Estimated by a model fitted to DFT

surrogate r2SCAN+rVV10 gives the Be(0001)/α-MoB-structured MoB(112) interface (remark: this method has passed no lab check, and failed one on pairs that react) a work of separation (WoS) of 3.64 J/m2.

surrogate r2SCAN+rVV10 predicts that Fd-3m LaNi2(110) grown on P6/mmm AlB2(0001) has a work of interfacial separation of 3.68 J/m2.

surrogate r2SCAN+rVV10 predicts that I-42d ZnGeAs2(110) grown on Fm-3m CaS(100) has a work of interfacial separation of 0.48 J/m2.

surrogate r2SCAN+rVV10 predicts that P6_3/mmc Ti3Al(0001) grown on Pm-3m LaCd(110) has a work of interfacial separation of 2.58 J/m2.

surrogate r2SCAN+rVV10 predicts that Cmc21 WP2(111) on Pnnm PtGe2(010) has a work of interfacial separation of 2.25 J/m2.

surrogate r2SCAN+rVV10 gives P-42_1m BaTe3(101) grown on P-3m1 AgScSe2(10-12) a work of interfacial separation of 0.54 J/m2.

surrogate r2SCAN+rVV10 gives P4/nmm Ta2Se(001) grown on Fm-3m TaN(100) a work of interfacial separation of 1 J/m2.

surrogate r2SCAN+rVV10 gives P6_3/mmc AlTi4N3(0001) grown on Fm-3m CaF2(110) (remark: this method failed a lab check: work of separation) a work of interfacial separation of 0.73 J/m2.

surrogate r2SCAN+rVV10 predicts that Pm-3m PrB6(111) grown on Pm-3m SrMg(111) has a work of interfacial separation of 1.74 J/m2.

surrogate r2SCAN+rVV10 predicts that Cc Ga2Se3(010) on I-42m Cu2ZnGeS4(110) has a work of interfacial separation of 0.9 J/m2.

surrogate r2SCAN+rVV10 predicts that Fm-3m Al(111) grown on I4_1/amd BaCu2O2(100) (remark: this method failed a lab check: work of separation) has a work of interfacial separation of 1.23 J/m2.

surrogate r2SCAN+rVV10 gives Im-3m Fe(100) grown on P-3m1 Ag2F(01-11) a work of interfacial separation of 2.33 J/m2.